Approximate values from a learned model for known or invented materials (not first-principles results).

ML-HSE06 run on KTa3O8 (Cmcm), (010) surface, from the bulk band edges finished: electron affinity = 2.1 eV
ML-r2SCAN run on YPO4 (I41/amd), (101) surface, from the bulk band edges finished: electron affinity = -0.8 eV
ML-HSE06 run on strontium magnesium tetrafluoride (101̄) surface (#14), from the bulk band edges finished: electron affinity = 0.6 eV
ML-r2SCAN+rVV10 run on C₁₆H₁₆CuN₄O₈ (011̄) surface (#2), from the bulk band edges finished: electron affinity = 3.9 eV